These calculated values have been blurred a little, so none is exact

Calculations on N on a lattice site paired with S on a lattice site in diamond (C) with approximate HSE06 hybrid DFT yield a pair binding energy (> 0 is attractive) for neutral defects of 1.98 eV. With approximate HSE06 hybrid DFT, we obtain for an oxygen divacancy in cubic Sc2O3 a pair binding energy (> 0 is attractive) for v_O^{2+} + v_O^{2+} ⇌ (v_O-v_O)^{4+} of -0.95 eV. With approximate HSE06 hybrid DFT, we obtain for substitutional C on the N site paired with substitutional C on the N site in AlN a pair binding energy (> 0 is attractive) for C_N^{-} + C_N^{0} ⇌ (C_N-C_N)^{-} of 0.73 eV. With approximate HSE06 hybrid DFT, we obtain for substitutional Al on the Hf site paired with an O vacancy defect in monoclinic HfO2 a pair binding energy (> 0 is attractive) for Al_Hf^{-} + v_O^{-} ⇌ (Al_Hf-v_O)^{2-} of -0.4 eV. With approximate HSE06 hybrid DFT, we obtain for F migration by the interstitial mechanism in HfSiO4 (space group I41/amd) (zircon-type, charge -1) a migration energy (E_m) parallel to [0 0 1] of 0.02 eV. With approximate r2SCAN meta-GGA, we obtain for migration of the Br interstitial in GaAs (charge state -1) a migration barrier in all three dimensions of 0.49 eV. With approximate HSE06 hybrid DFT, we obtain for substitutional Ca on the Ga site paired with substitutional Ca on the Ga site in GaN (remark: the host may rearrange around Ca_Ga–Ca_Ga(+1)) a transition level ε(+/-) measured from the VBM of 0.32 eV. Calculations on Mg on B's site next to Si on B's site in BN (space group F-43m) with approximate HSE06 hybrid DFT yield a pair binding energy (> 0 is attractive) for E_F at midgap of 0.95 eV. With approximate HSE06 hybrid DFT, we obtain for Sc on Si's site next to vanadium (V, which isn't a vacancy) on Si's site in 4H-SiC (space group P63mc) a pair binding energy (> 0 is attractive) for neutral defects of 0.97 eV. With approximate HSE06 hybrid DFT, we obtain for substitutional C on the O site paired with substitutional F on the O site in β-Ga2O3 (space group C2/m) (remark: C_O–F_O(+6) may not be converged; C_O–F_O(+5) may not be converged) a transition level ε(6+/5+) measured from the VBM of 0.43 eV. With approximate HSE06 hybrid DFT, we obtain for substitutional Ga on the Hf site paired with substitutional Ti on the Hf site in monoclinic ordered Hf0.5Zr0.5O2 (space group Pc) (an ordered alloy) a transition level ε(0/-) measured down from the CBM of 4.69 eV. With approximate HSE06 hybrid DFT, we obtain for substitutional C on the O site paired with Cu at an interstitial site in alpha-quartz SiO2 (remark: the host may rearrange around C_O–Cu_i(-3); C_O–Cu_i(-3) may not be converged) a transition level ε(-/3-) measured from the VBM of 7.96 eV. With approximate HSE06 hybrid DFT, we obtain for a Zn-on-Ga antisite paired with a Zn-on-Ga antisite in monoclinic ZnGaInO4 (space group P2/m) (an ordered alloy) a pair binding energy (> 0 is attractive) for neutral defects of 0.08 eV. With approximate HSE06 hybrid DFT, we obtain for substitutional C on the Al site paired with substitutional Ge on the Al site in alpha-Al2O3 (space group R-3c) (remark: C_Al–Ge_Al(-2) has rearranged away from the named sites; the host may rearrange around C_Al–Ge_Al(-2); C_Al–Ge_Al(-3) has rearranged away from the named sites; the host may rearrange around C_Al–Ge_Al(-3)) a transition level ε(2-/3-) measured down from the CBM of 1.64 eV. Calculations on substitutional P on the Si site paired with H at an interstitial site in zircon (ZrSiO4) with approximate HSE06 hybrid DFT (remark: some electrons of P_Si(-3) may be the host's own) yield a pair binding energy (> 0 is attractive) for Fermi level at the host's own trapped electron's level of -0.24 eV. Calculations on Cu on Zn's site next to Na on Zn's site in wurtzite ZnO (space group P63mc) with approximate HSE06 hybrid DFT (remark: a level of Na_Zn may be missing) yield a pair binding energy (> 0 is attractive) for Cu_Zn^{0} + Na_Zn^{-} ⇌ (Cu_Zn-Na_Zn)^{-} of 0.37 eV. Calculations on H at an interstitial site in Si with approximate HSE06 hybrid DFT yield a transition level ε(+/-) measured down from the CBM of 0.17 eV.